Estimated by a model fitted to DFT

Calculations on a film of CuPd(110) on Mo2N(101) with ML-r2SCAN+rVV10 (remark: this method has passed no lab check, and failed one on pairs that react) yield a work of separation of 3.24 J/m².
With ML-r2SCAN+rVV10, we obtain for Im-3m Cr(110) on R-3m NaHoS2(0001) (remark: this method failed a lab check: work of separation) a work of separation of 1.16 J/m².
Calculations on fcc Au(111)/orthorhombic antiperovskite Ba3GeO(010) with ML-r2SCAN+rVV10 (remark: this method failed a lab check: work of separation) yield a work of separation of 1.21 J/m².
Calculations on α-Pa(101)/tetragonal Ba2HfS4(001) with ML-r2SCAN+rVV10 (remark: this method failed a lab check: work of separation) yield a work of separation of 1.2 J/m².
With ML-r2SCAN+rVV10, we obtain for a film of Cu(001) on MoB2(10−14) (remark: this method has passed no lab check, and failed one on pairs that react) a work of separation of 3.19 J/m².
With ML-r2SCAN+rVV10, we obtain for rhombohedral PtTe(0001)/hexagonal CdS(11-20) (remark: this method failed a lab check: work of separation) a work of separation of 0.31 J/m².
With ML-r2SCAN+rVV10, we obtain for Re(0001) on TaN(10−11) (ε-TaN structure) (remark: this method has passed no lab check, and failed one on pairs that react) a work of separation of 3.81 J/m².
With ML-r2SCAN+rVV10, we obtain for orthorhombic PdSi(011)/hexagonal Ru(0001) a work of separation of 3.68 J/m².
Calculations on tetragonal Fe2B(001)/B20 PdGa(100) with ML-r2SCAN+rVV10 yield a work of separation of 3.22 J/m².
With ML-r2SCAN+rVV10, we obtain for rhombohedral Ni3C(01-12)/bcc Ta(110) a work of separation of 4.91 J/m².
Calculations on D03 Fe3Si(100)/α-B6O(0001) with ML-r2SCAN+rVV10 (remark: this method failed a lab check: work of separation) yield a work of separation of 3.92 J/m².
With ML-r2SCAN+rVV10, we obtain for bcc Ta(110)/rhombohedral LiCoO2(0001) (remark: this method failed a lab check: work of separation) a work of separation of 0.79 J/m².
With ML-r2SCAN+rVV10, we obtain for WC-type ZrTe(11-20)/fcc Cu(111) a work of separation of 2.03 J/m².
Calculations on hexagonal SrPd5(10-10)/orthorhombic NiGe(011) with ML-r2SCAN+rVV10 yield a work of separation of 3.59 J/m².
With ML-r2SCAN+rVV10, we obtain for P63/mmc Ti2InN(0001) on Fd-3m LaRh2(110) a work of separation of 4.3 J/m².
Calculations on CsCl-type YbIn(111)/hexagonal MoTe2(0001) with ML-r2SCAN+rVV10 (remark: this method failed a lab check: work of separation) yield a work of separation of 0.77 J/m².
With ML-r2SCAN+rVV10, we obtain for Fd-3m PrPt2(110) on P63/mmc Tc(0001) a work of separation of 3.6 J/m².
With ML-r2SCAN+rVV10, we obtain for bcc Li(100)/trigonal Sm2O2Se(01-11) (remark: this method failed a lab check: work of separation) a work of separation of 1.38 J/m².
Calculations on trigonal Hf2N2S(0001)/cubic PbSe(100) with ML-r2SCAN+rVV10 yield a work of separation of 0.66 J/m².
Calculations on tetragonal Ta2Ni(110)/tetragonal Ca3BN3(110) with ML-r2SCAN+rVV10 (remark: this method failed a lab check: work of separation) yield a work of separation of 3.17 J/m².
Calculations on I4/mcm Ta2B(101) on I-42d CuBS2(103) with ML-r2SCAN+rVV10 (remark: this method failed a lab check: work of separation) yield a work of separation of 3.15 J/m².
With ML-r2SCAN+rVV10, we obtain for AuCu3-type TmIn3(100)/tetragonal MgH2(100) (remark: this method failed a lab check: work of separation) a work of separation of 1.05 J/m².
With ML-r2SCAN+rVV10, we obtain for CrB-type NiB(111)/zinc-blende ZnTe(110) (remark: this method failed a lab check: work of separation) a work of separation of 0.77 J/m².
With ML-r2SCAN+rVV10, we obtain for cubic CoSi2(110)/orthorhombic Pd3Te2(010) a work of separation of 2.38 J/m².